Values estimated by a neural network (not simulated directly).

When migration of the Ge vacancy in VGe2 (P6_422) (path: the easiest) is calculated with ML-r²SCAN on a learned potential's paths, the E_m is 0.32 eV.
When migration of the K vacancy in KSrP3O9 (P-6c2) (ion charge: 1, path: the easiest) is calculated with ML-r²SCAN on a learned potential's paths, the E_m is 0.90 eV.
When La migration by the vacancy mechanism in CsTl2LaSeS2 (P21/m) (charge: 1, path: the easiest) is calculated with ML-HSE06 on a learned potential's paths, the E_m is 1.48 eV.
We ran ML-r²SCAN+rVV10 on a learned potential's paths on migration of the In vacancy in Ag13In2 (P-1) (path: the easiest) and found that its E_m is 0.97 eV.